Surrogate-model predictions

TaS$_{3}$(10-2)/trigonal La$_{2}$O$_{3}$(0001) interface / ML-r2SCAN+rVV10 (remark: this method failed a lab check: work of separation) / interfacial work of separation: 0.48 J/m2
NiB(110)/FePt(001) interface / ML-r2SCAN+rVV10 / interfacial work of separation: 4.87 J/m2
Ag(100)/Ga$_{2}$AsP(100) [zincblende (110)] interface / ML-r2SCAN+rVV10 (remark: this method failed a lab check: work of separation) / interfacial work of separation: 1.26 J/m2
Cu(100)/MgIn$_{2}$S$_{4}$(100) interface / ML-r2SCAN+rVV10 (remark: this method failed a lab check: work of separation) / interfacial work of separation: 1.43 J/m2